Estimated by a model fitted to DFT

{"formula": "niobium carbide (100) (Fm-3m)/yttrium monosilicide (001) (Cmcm) interface", "xc": "ML-estimated r2SCAN+rVV10", "ideal work of separation [J/m2]": 1.48}
{"formula": "R-3m HgIn(10-14) on I-42d CuGaSe2(101)", "xc": "ML-estimated r2SCAN+rVV10", "remark": "this method failed a lab check: work of separation", "ideal work of separation [J/m2]": 0.94}
{"formula": "Ta2AlC(0001) (P6_3/mmc)/Pt2B(0001) (P6_3/mmc) interface", "xc": "ML-estimated r2SCAN+rVV10", "ideal work of separation [J/m2]": 6.26}
{"formula": "scandium trialuminide (111) (Pm-3m)/ruthenium aluminide (111) (Pm-3m) interface", "xc": "ML-estimated r2SCAN+rVV10", "ideal work of separation [J/m2]": 4.62}
{"formula": "PrHg(110) (Pm-3m)/Cr5B3(101) (I4/mcm) interface", "xc": "ML-estimated r2SCAN+rVV10", "ideal work of separation [J/m2]": 3.2}
{"formula": "RuAl(110) on Si-ended La2SiO5(010) (X1 oxyorthosilicate structure)", "xc": "ML-estimated r2SCAN+rVV10", "remark": "this method failed a lab check: a work of adhesion's change between two substrates", "ideal work of separation [J/m2]": 1.04}
{"formula": "Ir3Ge7(100) (Im-3m)/cadmium selenide (100) (F-43m) interface", "xc": "ML-estimated r2SCAN+rVV10", "remark": "this method failed a lab check: work of separation", "ideal work of separation [J/m2]": 1.1}
{"formula": "Pnma PtGe(101) on P42/mnm TiO2(110)", "xc": "ML-estimated r2SCAN+rVV10", "remark": "this method failed a lab check: work of separation", "ideal work of separation [J/m2]": 0.69}